Q: What does ML-DFT-r2SCAN give for the (101̄) surface plane of Sc₂Ti₃O₉ (P2/m)?
A: The surface energy is 0.91 J/m².

Task: estimate the ML-r2SCAN+rVV10 result for a neutral I monovacancy (VI) in La₃RuI₃ (P2₁/m) (I-rich).
Answer: ΔE_f 3.13 eV